Learned estimates of DFT results for materials that may not exist (not first-principles results)

Calculations on Sr₂Au₃P (Fmmm) with ML-r2SCAN yield a mean interband ε2 from 800 to 2500 nm of 19.6.